| formula | symmetry | case | functional | remark | result |
|---|---|---|---|---|---|
| Rb₂SnF₆ | #194 | - | ML-r²SCAN | - | shear modulus 12.7 GPa |
| a-SiO₂/a-HfO₂ (oxide layer: 50% Gd + 50% Sn) | - | - | ML-r²SCAN | a learned potential made the glass; this method failed a lab check; the HfO2 is largely crystalline | threshold shift -0.231 V |
| LaB₃O₆ | #146 | - | ML-HSEsol | - | formation energy -2.94 eV per atom |
| Ba₂In₅P₅ | #62 | C replacing P | ML-HSE | further charges may be stable | transition level above valence band (0/-1) 0.02 eV |
| SrMnIn₄ | #63 | (131) facet | an ML model of the study of adsorption in HSE06 (starting from r²SCAN's structures) | - | adsorption energy of CO by HSE06 -0.76 eV |
| CuZn₃Se₄ | #121 | neutral Se monovacancy, Se-rich limit | ML-r²SCAN | - | formation energy 1.87 eV |
| Ca₅Fe₂Ge₅ | #12 | (11-2) facet | ML-r²SCAN+rVV10 | - | surface energy 0.92 J/m² |
| A15 W | - | dilute Hf impurity | ML-r²SCAN | - | heat of solution from its element 0.24 eV |
| PtSn(10-11)/lanthanum fluoride selenide (10-12) | - | - | ML-r²SCAN+rVV10 with HSE06 band edges | this method failed a lab check | electron barrier 0.60 eV |
| Y₂Zr₂VW₆S₂O₁₇ | #13 | - | ML-r²SCAN | without LO-TO splitting | highest zone-center phonon 771 cm⁻¹ |
| zinc deposited on diamond(001) | - | - | ML-r²SCAN | - | interface energy 3.98 J/m² |
| TaMo₄Ga | #65 | (131) facet | ML-r²SCAN | - | surface energy 2.64 J/m² |
| ZnInTiSe₄ | #82 | - | ML-r²SCANh | - | electronic permittivity 6.56 |
| Y₂Mg₄ZnGe₃ | #115 | - | ML-r²SCAN | - | predicted band gap 0.00 eV |
| amorphous Si86B14 oxynitride with 54% N | - | - | ML-r²SCAN+rVV10 | a learned potential made the glass | Young's modulus 158 GPa |
| strontium hafnate–BaHf₀.₇₅Ti₀.₂₅O₃ heterointerface, pseudomorphic on KNbO₃(001) | - | - | an ML model of a dielectric-dependent hybrid with spin–orbit coupling | this method failed a lab check | hole barrier from the first layer into the second -0.23 eV |
| amorphous Se₈₀Mg₂₀ | - | - | ML-r²SCAN+rVV10 | a learned potential made the glass | density 4.11 g/cm³ |
| Ce₄N₂Se₃ | #15 | - | ML-r²SCAN | - | shear modulus 34.8 GPa |
| Zr₃In/amorphous silica | - | - | ML-r²SCAN | a learned potential made the glass; this method failed a lab check | effective work function 3.88 eV |
| GaBS3 | Cc | at 300 K | ML-r²SCAN | - | isotopically pure lattice thermal conductivity 10.8 W/(m K) |
| 1L zirconium diselenide in contact with rhodium ditelluride | - | - | ML-r²SCAN+rVV10 | - | unrelaxed work of separation 0.30 J/m² |
| La₃Gd₅Y₃Bi₅O₂₄ | #217 | - | ML-HSE | - | predicted band gap 3.61 eV |
| SrScZr₂O₅N | #1 | - | ML-r²SCAN | - | shear modulus 81 GPa |
| Mg₂Ni₄La₃ | #164 | - | ML-r²SCAN | - | plasma frequency 2.99 eV |